Machine-learning estimates, not calculations

ML-r²SCAN+rVV10 gives HfSi2(021) [Cmcm]/NiO(100) [Fm-3m] (remark: this method failed a lab check: work of separation) a work of separation of 1.14 J/m².
ML-r²SCAN+rVV10 gives Co2MnGa(100) [Fm-3m]/Al(100) [Fm-3m] a work of separation of 4.96 J/m².
ML-r²SCAN+rVV10 gives Pm-3m ThRh3(111) on P3121 BaZnO2(0001) (remark: this method failed a lab check: work of separation) a work of separation of 2.09 J/m².
ML-r²SCAN+rVV10 gives Pm-3m MgPd(111) on R-3m NaYS2(0001) (remark: this method failed a lab check: work of separation) a work of separation of 0.84 J/m².
ML-r²SCAN+rVV10 predicts that F-43m TiNiSn(100) on I-4 Cu2ZnGeTe4(001) has a work of separation of 2.54 J/m².
ML-r²SCAN+rVV10 gives LuTaO4(010) [P2/c]/ZnO(10-10) [P63mc] a work of separation of 1.27 J/m².
ML-r²SCAN+rVV10 gives Au(100) [Fm-3m]/SrSnO3(101) [Pnma] (remark: this method failed a lab check: work of separation) a work of separation of 1.17 J/m².
ML-r²SCAN+rVV10 gives Ca4P2O(001) [I4/mmm]/HgCdTe2(112) [P-4m2] [zincblende (110)] a work of separation of 0.47 J/m².
ML-r²SCAN+rVV10 gives Rh(111) on MgAl2O4(001) (spinel structure) (remark: this method failed a lab check: a work of adhesion's change between two substrates) a work of separation of 1.13 J/m².
ML-r²SCAN+rVV10 gives CuZn(110) on top of C(111) (diamond structure) (remark: this method failed its lab check) a work of separation of 1.35 J/m².
ML-r²SCAN+rVV10 predicts that Fm-3m LaSe(100) on P-3m1 Co2AlSi2(01-11) has a work of separation of 1.59 J/m².
ML-r²SCAN+rVV10 gives PaIr3(100) [Pm-3m]/NiAl(110) [Pm-3m] a work of separation of 4.42 J/m².
ML-r²SCAN+rVV10 gives Ru(0001) [P63/mmc]/SmSF(001) [P4/nmm] (remark: this method failed a lab check: work of separation) a work of separation of 1.95 J/m².
ML-r²SCAN+rVV10 gives TaN(100) [Fm-3m]/BaF2(110) [Fm-3m] (remark: this method failed a lab check: work of separation) a work of separation of 0.8 J/m².
ML-r²SCAN+rVV10 gives BaWO4(001) [I41/a]/NaErS2(10-14) [R-3m] a work of separation of 0.77 J/m².
ML-r²SCAN+rVV10 predicts that Ru(10-10) [P63/mmc]/TaON(100) [P21/c] (remark: this method failed a lab check: work of separation) has a work of separation of 1.72 J/m².